Predictions of a model fitted to DFT (not first-principles results):

We ran ML-r²SCAN+rVV10 on H16MoO14Se16 [P-1] and found that its elastic anisotropy index Aᵁ is 2.0.
When AlB4CrNbNiV2 [Pmm2] is calculated with ML-DFT (r2SCAN), the atomisation energy per atom is 5.9 eV atom⁻¹.
We ran ML-DFT (r2SCAN) on Pt3Sn2Zr2 [R3m] and found that its elastic anisotropy index Aᵁ is 1.4.
We ran ML-r²SCAN + spin-orbit coupling on CaCl5CsRb2 [Immm] and found that its VB spin splitting is 0.0 meV.